Machine-learning estimates, not calculations

Task: estimate the surrogate HSE result for the v$_\text{Si}$–Ba$_\text{Si}$ complex in alpha-quartz SiO$_2$.
Answer: binding energy E$_b$ (energy cost of separating the pair) for neutral pair from neutral constituents 4.95 eV